Formula  Space group  Case  Method  Effective mass of electrons [m₀]
Ba4GeTe2  I-42d  -  ML-r2SCAN+rVV10  0.6
Ba3Ti2VO8  P-3m1, No. 164  -  ML-r2SCAN+U  2.4
ReSbSe  P213  -  ML-HSE06 with spin-orbit coupling where it matters, over all directions  1.1
Cd5Te4S  P3m1, No. 156  carriers: electrons  ML-HSE06 with spin-orbit coupling where it matters, over all directions  0.13
Cs2WBr2I4  Pmn2_1, No. 31  -  ML-r2SCAN+U+rVV10  3
C2H8NNaO6P2  P-1, No. 2  -  ML-r2SCAN+rVV10  0.7
zinc aluminum telluride  Ia-3, No. 206  -  ML-r2SCAN+rVV10  0.4
Li6LaAs3  Cm, No. 8  -  ML-r2SCAN+rVV10, without spin-orbit coupling, over all directions  0.6
rubidium nickel fluoride  P6_3/mmc, No. 194  -  ML-DFT (r2SCAN)  14
CuPtSbS3  P2_12_12_1, No. 19  -  ML-r2SCAN+rVV10, without spin-orbit coupling, over all directions  0.6
BaLaNb2O3N3  Pmc2_1, No. 26  -  ML-DFT (r2SCAN)  0.8
MgScYS4  P2_12_12, No. 18  -  ML-DFT (r2SCAN)  0.8
ZrAlAgTe2S2  Fmm2, No. 42  -  ML-DFT (r2SCAN)  0.7
K3LaGe2O7  P6_3/mmc, No. 194  -  ML-DFT (r2SCAN)  0.5
K2YbAgCl3F3  Pna2_1, No. 33  -  ML-r2SCAN+rVV10  38
Ca2NiIrO6  Cm, No. 8  -  ML-r2SCAN+U+rVV10  4
BeZn4CdH12  P31m, No. 157  -  ML-DFT (r2SCAN)  0.6
ZnTlF3  C2/m, No. 12  -  ML-r2SCAN+rVV10  0.6
K6InTe4Cl  P6_3mc, No. 186  -  ML-r2SCAN+rVV10  0.4
Li2AgIn2AlTe6  I-42d  -  ML-DFT (r2SCAN)  0.21
C11H10N4  P-1  -  ML-r2SCAN+rVV10  6
Y8Ag2Se12S  I-42m, No. 121  -  ML-DFT (r2SCAN)  0.6
CsVS3  P-4  -  ML-DFT (r2SCAN)  2.5
Ba2AgReN4  P2_1/m, No. 11  -  ML-DFT (r2SCAN)  0.9